## LiGa5O7(OH)2 in P2_1/c, No. 14
ML-r²SCAN results
hole mass: 6.0 m_e

## K2Mg2SbAs in P4mm, No. 99
ML-r²SCAN+rVV10 results
hole mass: 0.70 m_e

## Pb26BeS27 in P4, No. 75
ML-r²SCAN+rVV10 results
hole mass: 0.34 m_e

## Lu2MgO4 in P4_2/ncm, No. 138
ML-r²SCAN+U results
hole mass: 3.4 m_e

## monoclinic Sm2MoO6
ML-r²SCAN results
hole mass: 2.40 m_e

## Li6In2SnMoO11 in Cmmm, No. 65
ML-r²SCAN results
hole mass: 2.32 m_e

## CsBaPaS4 in I4mm
ML-r²SCAN+rVV10 results
hole mass: 1.04 m_e

## K2AgBiF6 in Fm-3m, No. 225
ML-r²SCAN results
hole mass: 1.14 m_e

## MgCdSe2 in Cm, No. 8
ML-r²SCAN+rVV10 results
hole mass: 0.95 m_e

## Rb2LuScS4 in P-3m1, No. 164
ML-r²SCAN+rVV10 results
hole mass: 0.90 m_e

## KSrCaYTe4 in P2/m, No. 10
ML-r²SCAN+rVV10 results
hole mass: 0.59 m_e

## C2H2BClF3N in P-1
ML-r²SCAN+rVV10 results
hole mass: 9.4 m_e

## C12H17NO4 in P-1, No. 2
ML-r²SCAN+rVV10 results
hole mass: 10.4 m_e

## Ba3MgTa2O9 in P2_1/c, No. 14
ML-r²SCAN results
hole mass: 3.23 m_e

## MgTi5Al2N4O8 in P2_1, No. 4
ML-r²SCAN results
hole mass: 1.93 m_e

## LiGa3P2Se2 in Fmm2, No. 42
ML-r²SCAN+rVV10 results
hole mass: 0.53 m_e

## Si11H12FN3O in P-1, No. 2
ML-r²SCAN+rVV10 results
hole mass: 2.83 m_e

## CsMg2P3O10 in Pbcn, No. 60
ML-r²SCAN results
hole mass: 10.9 m_e

## Zn3RuO5 in Pmma
ML-r²SCAN+U results
hole mass: 2.64 m_e

## K7SrLu2B15O30 in R32, No. 155
ML-r²SCAN results
hole mass: 4.3 m_e

## KMgSb in P4/nmm, No. 129
ML-r²SCAN+rVV10 results
hole mass: 0.68 m_e

## SrCd2Br6·8H2O in P2_12_12, No. 18
ML-r²SCAN+rVV10 results
hole mass: 4.7 m_e

## TlSnBrF2 in P2_1/m, No. 11
ML-r²SCAN+rVV10 results
hole mass: 1.16 m_e

## SnSb2O7 in Pnma, No. 62
ML-r²SCAN+rVV10, without spin-orbit coupling, averaged at 300 K, over all directions results
mean hole mass: 4.1 mₑ

## NH4V(NH3)O(TaO4) in P2_1, No. 4
ML-r²SCAN+U+rVV10 results
hole mass: 12.7 m_e

## Na2As2S7 in P-1, No. 2
ML-r²SCAN results
hole mass: 2.84 m_e

## YB3O6 in I-42d, No. 122
ML-r²SCAN+rVV10 results
hole mass: 2.89 m_e

## Cs2LiBi in Cmcm, No. 63
ML-r²SCAN+rVV10 results
hole mass: 2.70 m_e

## CsIn3F10 in Pmma, No. 51
ML-r²SCAN results
hole mass: 11.5 m_e

## C7H6BrN3O in P-1, No. 2
ML-r²SCAN+rVV10 results
hole mass: 6.1 m_e

## (H3Se)2PbF6·2H2O in P2_1/c, No. 14
ML-r²SCAN+rVV10 results
hole mass: 1.10 m_e

## BaPdCl4 in Pbcn, No. 60
ML-r²SCAN+rVV10 results
hole mass: 4.9 m_e